Machine-learning estimates, not calculations

| Compound | Symmetry | Case | Functional | Result |
|---|---|---|---|---|
| alpha-aluminum oxide | R-3c | lithium-zirconium pair (Li(Al)–Zr(Al)) | ML-HSE06 hybrid DFT | association energy for (Li(Al)–Zr(Al))⁻ formed from Li(Al)²⁻ + Zr(Al)⁺ (isolated defects minus complex) 1.32 eV |
| carbon | Fd-3m | gallium-scandium pair (Ga(C)–Sc(C)) | estimated HSE06 hybrid DFT | association energy for Fermi energy at mid-gap (isolated defects minus complex) 1.08 eV |